Approximate values: calculated results with some random noise added.

The approximate HSE06 with spin–orbit coupling number for the electron barrier from GaAs into Al0.0625Ga0.9375As0.6875P0.3125 of GaAs/Al0.0625Ga0.9375As0.6875P0.3125 on GaAs(001) is 0.03 eV.
What does approximate HSE06 with spin–orbit coupling give for the electron barrier from GaAs into In0.9375Ga0.0625P of the GaAs–In0.9375Ga0.0625P heterointerface, pseudomorphic on GaAs(001)? about -0.21 eV.
Note that the approximate HSE06 with spin–orbit coupling electron barrier from Si0.90625Sn0.09375 into Si0.625Ge0.375 for the Si0.90625Sn0.09375–Si0.625Ge0.375 heterointerface, pseudomorphic on Si0.96875Ge0.03125(001) is about 0.5 eV.
We report the approximate HSE06 with spin–orbit coupling electron barrier from In0.5625Al0.4375As into In0.0625Al0.9375As0.5625Sb0.4375 for the In0.5625Al0.4375As–In0.0625Al0.9375As0.5625Sb0.4375 heterointerface, pseudomorphic on InP(001) as about 0.6 eV.
Method: approximate HSE06 with spin–orbit coupling; property: electron barrier from Al0.625Ga0.375As0.8125P0.1875 into In0.3125Al0.6875As0.5P0.5; structure: Al0.625Ga0.375As0.8125P0.1875/In0.3125Al0.6875As0.5P0.5 on GaAs(001); value: about 0.01 eV.
For the electron barrier from In0.5625Al0.4375As0.6875P0.3125 into In0.9375Ga0.0625P of the In0.5625Al0.4375As0.6875P0.3125–In0.9375Ga0.0625P heterointerface, pseudomorphic on InP(001), approximate HSE06 with spin–orbit coupling yields -0.4 eV.
The value we adopt for the approximate HSE06 with spin–orbit coupling electron barrier from In0.375Ga0.625As into In0.75Ga0.25As0.875P0.125 of the In0.375Ga0.625As–In0.75Ga0.25As0.875P0.125 heterointerface, pseudomorphic on InP(001) is 0.0 eV.
The approximate HSE06 with spin–orbit coupling data give the electron barrier from Hg0.25Mg0.75Te into Cd0.125Mg0.875Te for the Hg0.25Mg0.75Te–Cd0.125Mg0.875Te heterointerface, pseudomorphic on CdS0.0625Te0.9375(001) as about 0.8 eV.
